Ni3C(11-23) [R-3c] on top of Sr3SiO(001) [Pnma], coincidence cell 2
functional: ML-r2SCAN+rVV10
remark: this method failed a lab check
work of separation per unit area: 1.9 J/m^2

YB6(111) [Pm-3m] on top of Si3Ge(112) [P-4m2] [diamond structure (110)]
functional: ML-r2SCAN+rVV10
remark: this method failed a lab check
work of separation per unit area: 1.8 J/m^2